| Formula | Theory | Mass per unit volume [g/cm3] |
|---|---|---|
| a-Ge40S4Te56 | an ML model of a learned potential | 5.3 |
| amorphous Si79Sc17Ti4 oxynitride with 37% N | an ML model of a learned potential | 2.8 |
| a-Ga33Ge21S8Te38 | an ML model of a learned potential | 4.9 |
| a-Ge26S74 | an ML model of a learned potential | 2.3 |
| a-Ge12S67Si21 | an ML model of a learned potential | 1.8 |
| a-Ga0.68Sc0.21Mg0.11O1.445 | an ML model of a learned potential | 4.1 |
| a-Si0.75Al0.14La0.11O1.875 | an ML model of a learned potential | 2.7 |
| a-Si0.64Ta0.2Sc0.16O2.02 | an ML model of a learned potential | 3.4 |